crystalline Pd3HfN4 on amorphous Al2O3 | ML-r²SCAN (remark: a learned potential made the glass; this method failed a lab check) | EWF: 4.33 eV
BaSnO$_{3}$ (100) covered by BaPd (111) | ML-r²SCAN+rVV10 (remark: this method failed a lab check) | work of separation W$_{sep}$: 2.30 J/m^2
trigonal Hf$_{2}$Ni$_{9}$Sn (space group P$\bar{3}$m1, trigonal) | ML-r²SCAN | Drude plasma energy ħΩ_p: 2.00 eV
orthorhombic BaSe (space group Immm, orthorhombic) | ML-r²SCAN+rVV10 (remark: without LO-TO splitting) | highest Γ-point phonon frequency: 125 cm-1
tetragonal CsLiMnS$_{2}$ (space group I$\bar{4}$m2, tetragonal) | ML-r²SCAN+rVV10 | CBM effective mass: 1.77 m₀
Ge$_{22}$Sb$_{17}$Te$_{61}$ glass | ML-r²SCAN+rVV10 (remark: a learned potential made the glass) | energy of formation from the elements: 0.04 eV per atom
cubic LaO (space group Fm$\bar{3}$m, cubic) | ML-PBEsol + SOC | resistivity ρ at 300 K: 16.7 μΩ cm
CaLaPt4 (space group F-43m), (110) surface | ML-r²SCAN | adsorption energy E$_{ads}$ of C at the r2SCAN level: 2.37 eV